Machine-learning estimates, not calculations

Calculations on the tungsten-tungsten pair (W_Hf–W_Hf) in ferroelectric orthorhombic HfO2 with ML-HSE06 (remark: shallow levels aren't counted) yield an ε(4−/2−) − E_v of 5.18 eV.